Calculated results with some random noise added

Within approximate HSE06, the Mg_In-Ti_In complex in bixbyite In2O3 (remark: the host may rearrange around Mg_In–Ti_In(+2)) is found to have a ε(+2/+1) − E_V of 0.11 eV.
F on the O site beside Al substituting for Ti in rutile (TiO2) was studied in approximate HSE06 (remark: sensitive to the host's soft mode), where its +1/0 thermodynamic level (from VBM) equals 0.34 eV.
H at an interstitial site and a single Mo vacancy on neighbouring sites in bulk 2H-MoS2 was studied in approximate HSE06, where its transition level above valence band (-1/-2) equals 1.2 eV.
Within approximate HSE06, a Si_Hf substitution in zircon-type HfSiO4 (remark: the host may rearrange around Si_Hf(+2)) is found to have a (+2/+1) level measured from the valence band maximum of 0.56 eV.
Within approximate HSE06, a complex of a Hf atom occupying an Al site and Zn on the Al site in α-Al2O3 is found to have a E(0/-1) − E_VBM of 7.44 eV.
Within approximate HSE06, substitutional S on the Si sublattice next to Se replacing a Si atom in diamond cubic Si in Fd-3m is found to have a thermodynamic +2/+1 level above the valence band of 0.04 eV.
A complex of aluminum at an yttrium site and nitrogen on the oxygen site in cubic Y2O3 was studied in approximate HSE06, where its transition level above valence band (+4/+3) equals 1.29 eV.
P on N's site next to interstitial N in wurtzite GaN was studied in approximate HSE06, where its ε(+1/0) − E_V equals 2.39 eV.